{"compound": "Sr3Ca7", "space_group": "#12", "method": "ML-r2SCAN", "formation energy from the elements [eV per atom]": 0.04}
{"compound": "HfFe3C", "space_group": "#123", "method": "ML-r2SCAN", "remark": "without LO-TO splitting", "top zone-centre optical mode [cm-1]": 684}
{"compound": "Pb2WO6", "space_group": "#162", "system": "(111)-oriented surface", "method": "ML-r2SCAN+U+rVV10", "surface energy σ [J/m²]": 0.51}
{"compound": "Mg3MoN4", "space_group": "#31", "system": "Nb_Mo", "method": "ML-HSE06", "remark": "further charges may be stable", "(0/-1) CTL above the VBM [eV]": 0.70}
{"compound": "amorphous Zn0.83Mg0.11La0.06O1.03", "method": "ML-r2SCAN with HSE06's shift", "remark": "a learned potential made the glass; this method failed a lab check", "predicted Tauc gap [eV]": 2.52}
{"compound": "crystalline V3ZrN4 on amorphous HfO2", "method": "ML-r2SCAN", "remark": "a learned potential made the glass; this method failed a lab check", "effective work function [eV]": 3.76}
{"compound": "Ba2ZrTiO6", "space_group": "#225", "system": "K_Ba, under the most favorable growth conditions for the defect", "method": "ML-r2SCAN with HSE06 band edges", "remark": "further charges may be stable", "formation energy with the Fermi level at midgap [eV]": -0.05}
{"compound": "W3Si4", "space_group": "#139", "system": "(110)-oriented surface", "method": "ML-r2SCAN", "work function φ [eV]": 4.41}
{"compound": "Ga12Sn3B4Sb6Se6O3", "space_group": "#121", "method": "ML-r2SCAN", "average lattice thermal conductivity κL at 300 K without isotope scattering (Boltzmann transport equation, r2SCAN) [W/mK]": 6.3}
{"compound": "Li4Cd3Ti3Sb2O16", "space_group": "P1", "method": "ML-r2SCAN+U", "elastic shear modulus [GPa]": 64}
{"compound": "CeTl", "space_group": "#140", "system": "(112)-oriented surface", "method": "ML-r2SCAN", "surface energy σ [J/m²]": 0.85}
{"compound": "calcium indate", "space_group": "#11", "system": "(101)-oriented surface, from the bulk band edges", "method": "ML-r2SCAN", "ionization energy [eV]": 6.02}
{"compound": "Zn4BeSe5", "space_group": "#12", "system": "(100)-oriented surface, from the bulk band edges", "method": "ML-r2SCAN+rVV10", "ionization energy [eV]": 5.80}
{"compound": "AlAs0.5625P0.25Sb0.1875–SiGe (Ge fraction 0.46875) heterointerface grown on Si(001)", "method": "ML-HSE06 + SOC", "remark": "this method failed a lab check", "conduction band discontinuity ΔEc (positive if higher in Si0.53125Ge0.46875) [eV]": 0.15}
{"compound": "AuSn3", "space_group": "#221", "system": "paired Sn-on-Au and Au-on-Sn antisites, charge: 0", "method": "ML-r2SCAN", "close anti-site pair energy [eV]": 0.60}
{"compound": "MgS(100) [Fm-3m]/BaSiF6(10-10) [R-3m] interface", "method": "ML-r2SCAN+rVV10", "remark": "this method failed a lab check", "interface separation energy [J/m²]": 0.36}
{"compound": "TlHf6S2Se2", "space_group": "P4mm", "method": "ML-r2SCAN+rVV10", "compression modulus [GPa]": 83}
{"compound": "AuIn2(111)–monolayer WSSe (Se side down) interface", "method": "ML-r2SCAN+rVV10 with HSE06 band edges", "remark": "this method failed a lab check", "n-type Schottky barrier height [eV]": 0.87}
{"compound": "SiTeSe4O15", "space_group": "#14", "system": "paired Si-on-Te and Te-on-Si antisites, charge: 0", "method": "ML-r2SCAN", "close anti-site pair energy [eV]": 2.29}
{"compound": "Y2SiO5(20-1) [C2/c]/GaAs(110) [F-43m]", "method": "ML-r2SCAN+rVV10 with HSE06 band edges", "valence band discontinuity ΔEv (positive if higher in Y2SiO5) [eV]": -3.38}
{"compound": "amorphous Te0.54S0.3As0.13Si0.03", "method": "ML-HSE06", "remark": "a learned potential made the glass", "predicted band gap (tail states excluded) [eV]": 1.51}
{"compound": "a-Al0.9Hf0.1O1.55/Si3Ge gate stack", "method": "ML-r2SCAN with hybrid band edges", "remark": "a learned potential made the glass; this method failed a lab check", "electron barrier height [eV]": 1.93}
{"compound": "orthorhombic beta-lithium aluminate", "method": "ML-r2SCAN+rVV10", "compression modulus [GPa]": 104}
{"compound": "indium antimonide", "space_group": "#186", "system": "Sn_In", "method": "ML-DD-RSH-CAM", "remark": "further charges may be stable", "(+1/0) CTL above the VBM [eV]": 0.45}
{"compound": "Ba6AlGa2Pt2Rh", "space_group": "#186", "method": "ML-r2SCAN", "formation energy from the elements [eV per atom]": -0.61}
{"compound": "Sr4La2Si2O11", "space_group": "#5", "system": "neutral V_O, O-rich conditions", "method": "ML-r2SCAN", "formation energy E_f [eV]": 6.24}
{"compound": "Sr2Al2O5", "space_group": "#46", "method": "ML-HSE06", "static dielectric constant ε0": 13.3}
{"compound": "crystalline Re3Ni/a-HfO2 gate stack, with 2 O/nm² at the interface", "method": "ML-r2SCAN", "remark": "a learned potential made the glass; this method failed a lab check", "effective work function [eV]": 4.50}
{"compound": "In3YAs2", "space_group": "#72", "method": "ML-r2SCAN", "formation energy from the elements [eV per atom]": -0.56}
{"compound": "Ge9Te4S16", "space_group": "#82", "system": "Ru_i", "method": "an ML model of the study of a defect (r2SCAN, against HSE06's band edges)", "remark": "further charges may be stable", "E_f(defect) at EF = (EV + EC)/2 for the most favorable chemical potentials [eV]": 2.56}
{"compound": "SrNb2O6(010) [P21/c]/Si3Ge(210) [P-4m2] [diamond structure (310)]", "method": "ML-r2SCAN+rVV10 with HSE06 band edges", "valence band discontinuity ΔEv (positive if higher in SrNb2O6) [eV]": -3.93}
{"compound": "hafnium titanate", "space_group": "#13", "system": "(110)-oriented surface", "method": "ML-r2SCAN", "surface energy σ [J/m²]": 1.36}